Learned estimates of DFT results for real and hypothetical materials:

* In7Ni4Y3 (C2/m, no. 12): ML-DFT (r2SCAN) predicted energy gap 0.0 eV
* Mn4Y3Si4 (Immm, no. 71), (114) slab: ML-DFT (r2SCAN) WF 3.7 eV
* amorphous Ta0.49H0.17C0.17N0.17 (mass density 2.025 g cm⁻³): ML-r²SCAN+rVV10 (remark: a learned potential made the glass) energy of formation -0.5 eV atom⁻¹
* Cu3Se2/ZnO(0001) Schottky contact: ML-r²SCAN with HSE06 band edges (remark: this method failed a lab check) n-type SBH -0.3 eV
* Ir (Fm-3m, no. 225), single aluminum impurity atom: ML-DFT (r2SCAN) impurity solution energy relative to its pure element -1.7 eV
* hexagonal SrAgP(0001) on tetragonal MoSi2(001): ML-r²SCAN+rVV10 (remark: this method failed a lab check) work of separation W_sep 1.2 J/m^2
* BaIn2O4 (P21/c), La on Ba's site: ML-hybrid DFT (HSE06) (remark: further charges may be stable) ε(+/0) − E_v 2.7 eV
* junction between BiLuO3 and BaxPb1−xZrO3 (x = 0.5), strained to Ba0.5Sr0.5HfO3 (001): an ML model of a dielectric-dependent hybrid+SOC (remark: this method failed a lab check) CBO (second layer relative to the first layer) 0.4 eV
* Pd17Mn6Sc12Mg3 (P4/mmm, no. 123): ML-DFT (r2SCAN) predicted energy gap 0.0 eV
* PdLa2BaO5 (P4/mbm, no. 127): ML-DFT (r2SCAN) static dielectric constant ε_0 29
* PuSrK2O4 (P2/m, no. 10): ML-DFT (r2SCAN) ΔH_f -2.7 eV atom⁻¹
* In3Zn3SiTe11As5 (P-1, no. 2), temperature: 300: ML-DFT (r2SCAN) Tr(κ_L)/3 of the isotopically pure material at room temperature (BTE, r2SCAN functional) 1.1 W/m·K